Machine-learning estimates, not calculations

orthorhombic CuSbS2(001)/cubic PbF2(111) stack
functional: estimated r2SCAN+rVV10
interfacial work of separation: 0.36 J/m^2

cubic Pt(110)/trigonal Co2AlSi2(0001) stack
functional: estimated r2SCAN+rVV10
interfacial work of separation: 4.54 J/m^2

cubic VIr3(100)/cubic ZrN(100) stack
functional: estimated r2SCAN+rVV10
interfacial work of separation: 3.57 J/m^2

orthorhombic ZnSb(010)/tetragonal CuGaTe2(110) stack
functional: estimated r2SCAN+rVV10
interfacial work of separation: 0.59 J/m^2